Estimates, from a fitted model

Each compound, then its ML-estimated band gap [eV]
BeBi2S4 1.36
MgDyCuSe3 1.95
AuBi5Se8 0.59
Eu3Au2Ge2Se8 1.80
LiPSr 2.10
MnHf(BO3)2 4.67
Cs2AgBiBr5.5I0.5 2.21
NaGaGe2.7Si0.3Se8 2.43
Li0.5Mn0.1Ge0.9Pb1.75S4 1.84
Al0.59Ga0.41As 2.13
Ba2HgSe3 1.97
SrTi0.1V0.9O3 0.86
CSeO4 5.14
GdSn0.88Co0.12O3 3.12
Cu3NbTe3.48Se0.52 1.38
LiSnAs0.99P0.01 0.57